These notes report only estimates from a machine-learned model of what the named methods would give, not calculations or measurements. Some random noise has been added.

Evaluating the relaxed separation work (lower of the values for leaving the impurity on the film or on the substrate) for the Ag(001)/Ti2N(101) (anti-rutile structure) junction incorporating 5.3e14 atoms/cm² of Mn (remark: not checked against measurements) with surrogate r2SCAN gives about 2.3 J/m².
Density functional theory with surrogate r2SCAN+rVV10 puts the relaxed work of separation (impurity left on the energetically preferred surface) for TiN(001) on Ti-ended 312 MAX-type Ti3AlC2(0001) with Cl at a dose of 8.2e14 cm^-2 where the two meet (remark: this method has passed no lab check, and failed one on pairs that react) at 0.5 J/m².
For the Ag(001)/rock salt-type ZrN(001) stack with 0.85 ML of Cl between the layers (remark: this method has passed no lab check, and failed one on pairs that react), surrogate r2SCAN+rVV10 gives the work of separation as 1.1 J/m².
Property: work of separation (relaxed, with the impurity staying on whichever surface gives the lower energy); system: the Cu(001)/C-ended WC(0001) (tungsten carbide structure) junction incorporating 0.44 ML of F (remark: this method has passed no lab check, and failed one on pairs that react); surrogate r2SCAN+rVV10 value: 1.6 J/m2.
The surrogate r2SCAN interfacial work of separation (both surfaces relaxed, impurity retained by the one that binds it more strongly) for a film of Pt(001) on lithium niobate-type LiNbO3(11-20) with O at a dose of 9.8e14 cm^-2 at the interface (remark: not checked against measurements) is 0.5 J/m².
The relaxed separation energy per unit area for Au(001)/β-gallia-type Ga2O3(010) with 2.9e14 atoms/cm² of B between film and substrate (remark: this method failed a lab check: a work of adhesion's change between two substrates), according to surrogate r2SCAN+rVV10, is 1.54 J/m2.
Surrogate r2SCAN+rVV10 | Ir(001) on CaF2(111) (fluorite structure) with B at a coverage of 0.53 ML between them (remark: this method failed a lab check: a work of adhesion's change between two substrates) | interfacial work of separation | 1.0 J/m2
